Approximate values: calculated results with some random noise added.

The approximate HSE06 hybrid DFT (0/+) donor level below the conduction band for the Ga_Si–V_Si complex in 4H-silicon carbide (remark: Ga_Si–v_Si(+1) can rearrange into a lower defect; Ga_Si–v_Si(0) can rearrange into a lower defect; Ga_Si–v_Si can rearrange into a lower defect; at or just beyond a band edge in HSE06) is 3.43 eV.
Turning to the C_O–W_Hf complex in HZO (HfZrO4) (Pc, #7, an ordered alloy), the approximate HSE06 hybrid DFT (-/0) acceptor level below the conduction band amounts to about 1.5 eV.
Turning to Mg on Hf's site next to a vacancy of O in HfZrO4 (Pc, an ordered alloy) (remark: the host may rearrange around Mg_Hf–v_O(+2); a lower state of Mg_Hf–v_O(+2) may be missing), the approximate HSE06 hybrid DFT (0/2+) transition level below the conduction band amounts to 4.57 eV.
For W on Hf's site in HfO2 (Pca21) (remark: some electrons of W_Hf(-4) may be the host's own; some electrons of W_Hf(-6) may be the host's own; W_Hf(-6) may not be converged; the host may rearrange around W_Hf(-6)), the approximate HSE06 hybrid DFT (6-/4-) transition level below the conduction band is 0.55 eV.
Approximate HSE06 hybrid DFT puts the (0/2+) transition level below the conduction band for Sr on Zr's site in monoclinic ZrO2 (P21/c) (remark: the host may rearrange around Sr_Zr(+2); the host may rearrange around Sr_Zr(0)) at 4.55 eV.
For the (-/0) acceptor level below the conduction band for the Ga_Al–Mg_Al complex in theta-alumina, the approximate HSE06 hybrid DFT value is about 5.98 eV.
[approximate HSE06 hybrid DFT] The (2-/-) double acceptor level below the conduction band for the Cd_Ga–Zn_Ga complex in zinc-blende gallium phosphide is about 1.4 eV.
Result for the O_N–Zn_Al complex in w-aluminum nitride (remark: at or just beyond a band edge in HSE06), approximate HSE06 hybrid DFT level, (2-/0) transition level below the conduction band: -0.11 eV.
Within approximate HSE06 hybrid DFT, the (0/+) donor level below the conduction band for the Al_Hf–La_Zr complex in HZO (HfZrO4) (Pc, #7, an ordered alloy) (remark: the host may rearrange around Al_Hf–La_Zr(+1); a lower state of Al_Hf–La_Zr(+1) may be missing; Al_Hf–La_Zr(0) can rearrange into a lower defect; the host may rearrange around Al_Hf–La_Zr(0); Al_Hf–La_Zr can rearrange into a lower defect) comes to about 4.51 eV.
Note that the approximate HSE06 hybrid DFT (0/+) donor level below the conduction band for the N_O–V_O complex in α-alumina is about 3.85 eV.
Approximate HSE06 hybrid DFT | the Sc_Hf–Ti_Hf complex in o-hafnium oxide (Pca21, #29) (remark: some electrons of Sc_Hf–Ti_Hf(-6) may be the host's own; Sc_Hf–Ti_Hf(-6) may not be converged) | (6-/3-) transition level below the conduction band | about 0.8 eV
According to approximate HSE06 hybrid DFT, the (2+/3+) triple donor level below the conduction band for the La_Al–Si_Al complex in α-alumina (R-3c, #167) equals about 7.7 eV.
For reference, the approximate HSE06 hybrid DFT (+/2+) double donor level below the conduction band for the Zr_Al–V_N complex in wurtzite aluminum nitride is 3.2 eV.
For reference, the approximate HSE06 hybrid DFT (-/0) acceptor level below the conduction band for Ca on Al's site next to a vacancy of Al in α-Al2O3 (R-3c) (remark: Ca_Al–v_Al(0) can rearrange into a lower defect; Ca_Al–v_Al(-1) can rearrange into a lower defect; Ca_Al–v_Al can rearrange into a lower defect) is 6.52 eV.
Here the (0/2+) transition level below the conduction band for the Si_Ga–F_i complex in hexagonal gallium nitride (remark: Si_Ga–F_i(+2) can rearrange into a lower defect) is given by approximate HSE06 hybrid DFT as 3.30 eV.
